Wherever a method is named below, the value is a machine-learned estimate of what it would give, not a calculation or measurement. Some random noise has been added.

For one Nb atom in an interstitial position and one Bi atom in place of a host Si atom in adjacent positions in the 4H-SiC lattice, the estimated HSE06 binding energy (drop in energy from two distant neutral defects to one neutral pair) is 0.38 eV.
The table lists the estimated HSE06 pair dissociation energy (energy needed to split the neutral pair into isolated neutral defects) for the Mn interstitial paired with the F interstitial at nearest-neighbour distance in zinc-blende GaP as 1.5 eV.
Entry for a film of W(110) on rock salt-type CaO(110) with 12.4 atoms/nm² of H at the interface (remark: not checked against measurements): estimated r2SCAN separation energy per unit area (after relaxation, impurity kept on the side that minimizes the energy) = 0.7 J/m2.
Estimated HSE06 predicts the pair dissociation energy (energy needed to split the neutral pair into isolated neutral defects) for Bi at a site normally held by Si directly beside the Mn interstitial in SiGe to be about -0.49 eV.
Estimated minimum segregation energy (interface minus semiconductor interior, at the most favourable site) for interstitial Mn at the junction of SrSi and Si(110) (remark: an idealized interface) (estimated r2SCAN): about -1.3 eV.
Our estimated HSE06 estimate of the binding energy (cost of moving the two defects far apart, all species neutral) for Zr substituting for Ge as a nearest neighbour of the Ag-on-Ge substitution in SiGe, ordered as zinc blende (the real alloy is random) is 0.6 eV.
Using estimated HSE06, we find that the pair binding strength (energy by which the neutral pair lies below its separate neutral constituents) for Ba at a site normally held by Si and Ca occupying one Si site in adjacent positions in the SiGe (F-43m) lattice is 1.47 eV.
The estimated r2SCAN interfacial segregation energy for the Pd2Ge/Ge(111) heterointerface hosting Mg on the Ge sublattice (remark: an idealized interface) is -2.0 eV.
For the relaxed separation energy per unit area of the Ni(001)/Mg-ended cubic perovskite-type KMgF3(001) stack with 11.5 atoms of P per square nanometre between the layers (remark: not checked against measurements), estimated r2SCAN yields 0.1 J/m².
Checked the estimated r2SCAN dopant segregation energy for a single Hf interstitial at the interface that Si(001) forms with amorphous Ho2Si2O7 (remark: an idealized interface; a learned potential made the glass) and got -1.9 eV.
Question: For F substituting for C paired with the Te_C substitutional defect at nearest-neighbour distance in SiC (F-43m), what is the neutral-state binding energy in estimated HSE06? Answer: about 1.65 eV.
In estimated HSE06, the neutral-pair binding energy associated with the 1NN complex of the Au-on-Zn substitution with the Au_i defect in zinc-blende ZnS is 2.2 eV.
The table lists the estimated HSE06 pair stabilization energy (energy saved by combining two neutral defects into a neutral complex) for one Pd atom in place of a host Sr atom directly beside Ge at a site normally held by Ti in tetragonal SrTiO3 as about 0.1 eV.
The estimated r2SCAN result for the relaxed separation energy per unit area of the Cu(111)/Mo2N(001) (anti-anatase structure) interface with H at 4.6 atoms per nm² (remark: not checked against measurements) is 2.1 J/m².
Q: What is the estimated HSE06 pair binding strength (energy by which the neutral pair lies below its separate neutral constituents) for Cu at an interstitial site as a nearest neighbour of N occupying one O site in hafnon, HfSiO4? A: 5.1 eV.
For a complex of one vacancy and one Te and three In on adjoining lattice sites in Si (Fd-3m) (remark: all defects neutral), the cumulative binding energy at the estimated HSE06 level of theory is about 7.40 eV.
The estimated HSE06 prediction for the total cluster binding energy of a complex of one vacancy and one Be and three P on adjoining lattice sites in germanium (remark: all defects neutral) is 4.69 eV.
